# A fitted model's guesses

GeNb2O6 in C2/c, No. 15, titanium substituting for niobium
functional: an ML model of the study of a defect (r²SCAN, against HSE06's band edges)
remark: further charges may be stable
defect formation energy at mid-gap under the most favorable growth conditions: 0.11 eV

InAlO3 in R-3, No. 148, indium antisite on the aluminum site, at the defect's most favorable μ limit
functional: ML-r²SCAN with HSE06 band edges
remark: further charges may be stable
defect formation enthalpy with the Fermi energy at midgap: 0.64 eV

BiGaIr2O6 in P2_1/m, No. 11, iridium antisite on the bismuth site, at the defect's most favorable μ limit
functional: ML-r²SCAN with HSE06 band edges
remark: further charges may be stable
defect formation enthalpy with the Fermi energy at midgap: 1.73 eV

Y3ScO6 in Ia-3, No. 206, cobalt substituting for scandium
functional: an ML model of the study of a defect (r²SCAN, against HSE06's band edges)
remark: further charges may be stable
defect formation energy at mid-gap under the most favorable growth conditions: 1.01 eV

Mg2CdZn2Te5 in I-4m2, No. 119, silver substituting for magnesium, at the defect's most favorable μ limit
functional: ML-r²SCAN+rVV10 with HSE06 band edges
remark: further charges may be stable
defect formation enthalpy with the Fermi energy at midgap: 0.09 eV

Ga2SiO5 in Cmmm, No. 65, antimony substituting for silicon, at the defect's most favorable μ limit
functional: ML-r²SCAN with HSE06 band edges
remark: further charges may be stable
defect formation enthalpy with the Fermi energy at midgap: 0.56 eV

Rb2InGaPd4 in I-4, No. 82, vanadium substituting for palladium
functional: an ML model of the study of a defect (r²SCAN+rVV10, against HSE06's band edges)
remark: further charges may be stable
defect formation energy at mid-gap under the most favorable growth conditions: 2.24 eV

Ba2Si2As3P in C2, No. 5, vacant arsenic site, at the defect's most favorable μ limit
functional: ML-r²SCAN with HSE06 band edges
remark: further charges may be stable
defect formation enthalpy with the Fermi energy at midgap: 1.67 eV

AlPO4 (aluminium phosphate) in P3_121, No. 152, interstitial yttrium atom, at the defect's most favorable μ limit
functional: ML-r²SCAN with HSE06 band edges
remark: further charges may be stable
defect formation enthalpy with the Fermi energy at midgap: 4.46 eV

Y2O3 (yttria) in R-3c, No. 167, yttrium interstitial, at the defect's most favorable μ limit
functional: ML-r²SCAN with HSE06 band edges
remark: further charges may be stable
defect formation enthalpy with the Fermi energy at midgap: -0.79 eV

Ca2BiVO6 in Cmc2_1, No. 36, nickel substituting for vanadium, at the defect's most favorable μ limit
functional: ML-r²SCAN with HSE06 band edges
remark: further charges may be stable
defect formation enthalpy with the Fermi energy at midgap: 1.43 eV

Ca2Al2O5 (dicalcium aluminate) in Fmmm, No. 69, lanthanum substituting for calcium, at the defect's most favorable μ limit
functional: ML-r²SCAN with HSE06 band edges
remark: further charges may be stable
defect formation enthalpy with the Fermi energy at midgap: -0.45 eV

BaAg2SiSeS3 in P1, No. 1, vacant silver site, at the defect's most favorable μ limit
functional: ML-r²SCAN+rVV10 with HSE06 band edges
remark: further charges may be stable
defect formation enthalpy with the Fermi energy at midgap: -0.71 eV

Ag2MnSiSe3S in Cm, No. 8, nitrogen substituting for selenium, at the defect's most favorable μ limit
functional: ML-r²SCAN with HSE06 band edges
remark: further charges may be stable
defect formation enthalpy with the Fermi energy at midgap: 2.40 eV

RbSbO2 in P-1, No. 2, oxygen antisite on the antimony site, at the defect's most favorable μ limit
functional: ML-r²SCAN+rVV10 with HSE06 band edges
remark: further charges may be stable
defect formation enthalpy with the Fermi energy at midgap: 2.48 eV

Sc2O3 (scandia) in Pbcn, No. 60, zirconium substituting for scandium, at the defect's most favorable μ limit
functional: ML-r²SCAN with HSE06 band edges
remark: further charges may be stable
defect formation enthalpy with the Fermi energy at midgap: -1.32 eV

Pb2ZrTiO6 (PZT 50/50) in R3m, No. 160, gallium substituting for titanium, at the defect's most favorable μ limit
functional: ML-r²SCAN with HSE06 band edges
remark: further charges may be stable
defect formation enthalpy with the Fermi energy at midgap: -0.27 eV

KBaTi4Fe8SiSn in P4/mmm, No. 123, manganese substituting for iron, at the defect's most favorable μ limit
functional: ML-r²SCAN with HSE06 band edges
remark: further charges may be stable
defect formation enthalpy with the Fermi energy at midgap: 0.57 eV

BiSbS3 in R3m, Bi vacancy, in the growth that favours it most
functional: ML-r²SCAN+rVV10 with HSE06 band edges
remark: further charges may be stable
defect formation enthalpy with the Fermi energy at midgap: 0.56 eV

La3BeAlS7 in P6_3, No. 173, lithium substituting for beryllium, at the defect's most favorable μ limit
functional: ML-r²SCAN with HSE06 band edges
remark: further charges may be stable
defect formation enthalpy with the Fermi energy at midgap: 0.20 eV

ordered Mg0.2Cd0.8S in R3m, No. 160, gold substituting for cadmium, at the defect's most favorable μ limit
functional: ML-r²SCAN+rVV10 with HSE06 band edges
remark: further charges may be stable
defect formation enthalpy with the Fermi energy at midgap: 1.08 eV

LaScO3 (lanthanum scandate) in Ibca, No. 73, strontium substituting for lanthanum, at the defect's most favorable μ limit
functional: ML-r²SCAN with HSE06 band edges
remark: further charges may be stable
defect formation enthalpy with the Fermi energy at midgap: -0.33 eV

NaInSeO in Cc, No. 9, magnesium substituting for indium, at the defect's most favorable μ limit
functional: ML-r²SCAN+rVV10 with HSE06 band edges
remark: further charges may be stable
defect formation enthalpy with the Fermi energy at midgap: 1.35 eV

MgZnSeO in R3m, No. 160, oxygen antisite on the selenium site, at the defect's most favorable μ limit
functional: ML-r²SCAN with HSE06 band edges
remark: further charges may be stable
defect formation enthalpy with the Fermi energy at midgap: 1.13 eV

BiYTe3 in R3m, No. 160, tellurium interstitial, at the defect's most favorable μ limit
functional: ML-r²SCAN+rVV10 with HSE06 band edges
remark: further charges may be stable
defect formation enthalpy with the Fermi energy at midgap: 1.84 eV

InRhS3 in R3m, No. 160, nickel substituting for rhodium, at the defect's most favorable μ limit
functional: ML-r²SCAN+rVV10 with HSE06 band edges
remark: further charges may be stable
defect formation enthalpy with the Fermi energy at midgap: 0.48 eV

BaLaON in Pca2_1, No. 29, interstitial hydrogen atom
functional: an ML model of the study of a defect (r²SCAN+rVV10, against HSE06's band edges)
remark: further charges may be stable
defect formation energy at mid-gap under the most favorable growth conditions: 0.11 eV

ordered Ge0.5Si0.5S2 in I-4, No. 82, phosphorus substituting for silicon
functional: an ML model of the study of a defect (r²SCAN, against HSE06's band edges)
remark: further charges may be stable
defect formation energy at mid-gap under the most favorable growth conditions: 0.49 eV

Mg2HgZnS4 in I-42m, Zn on Hg's site, in the growth that favours it most
functional: ML-r²SCAN+rVV10 with HSE06 band edges
remark: further charges may be stable
defect formation enthalpy with the Fermi energy at midgap: 0.00 eV

NiPdO3 in P2_1/c, No. 14, oxygen interstitial, at the defect's most favorable μ limit
functional: ML-r²SCAN with HSE06 band edges
remark: further charges may be stable
defect formation enthalpy with the Fermi energy at midgap: 3.42 eV

BaMg(TiO3)2 in P321, H on O's site, in the growth that favours it most
functional: ML-r²SCAN with HSE06 band edges
remark: further charges may be stable
defect formation enthalpy with the Fermi energy at midgap: -0.32 eV

B22C7 in P1, No. 1, interstitial hydrogen atom
functional: an ML model of the study of a defect (r²SCAN, against HSE06's band edges)
remark: further charges may be stable
defect formation energy at mid-gap under the most favorable growth conditions: 2.05 eV